Machine-learning estimates, not calculations

NiSi (011)/Ta<sub>5</sub>B<sub>6</sub> (010)
functional: ML-r2SCAN+rVV10
ideal work of separation: 3.81 J/m²

Fm-3m CsF(100) on Cmcm Sr2Ta2O7(010)
functional: ML-r2SCAN+rVV10
ideal work of separation: 0.48 J/m²

Y<sub>2</sub>C (0001)/MnPt (101)
functional: ML-r2SCAN+rVV10
ideal work of separation: 3.01 J/m²

TbHg (111)/TiSe (10-10)
functional: ML-r2SCAN+rVV10
ideal work of separation: 1.75 J/m²

Cs (110)/Th<sub>2</sub>N<sub>2</sub>Te (103)
functional: ML-r2SCAN+rVV10
remark: this method failed a lab check: work of separation
ideal work of separation: 0.34 J/m²

HoRh (110)/Ni<sub>3</sub>Ge (100)
functional: ML-r2SCAN+rVV10
ideal work of separation: 3.86 J/m²

CuS (0001)/LiGa (111)
functional: ML-r2SCAN+rVV10
ideal work of separation: 1.39 J/m²

PdCu<sub>3</sub> (110)/Pd<sub>16</sub>S<sub>7</sub> (110)
functional: ML-r2SCAN+rVV10
ideal work of separation: 3.17 J/m²

ThRh<sub>3</sub> (100)/AuSn (10-11)
functional: ML-r2SCAN+rVV10
ideal work of separation: 3.52 J/m²

P63mc MoN(10-10) on I4/mmm Mn2Au(110)
functional: ML-r2SCAN+rVV10
ideal work of separation: 2.82 J/m²

ZrSi (001)/WSe<sub>2</sub> (0001)
functional: ML-r2SCAN+rVV10
remark: this method failed a lab check: work of separation
ideal work of separation: 0.63 J/m²

P4/mmm BaNb4O6(001) on I4/mmm In(110)
functional: ML-r2SCAN+rVV10
ideal work of separation: 0.83 J/m²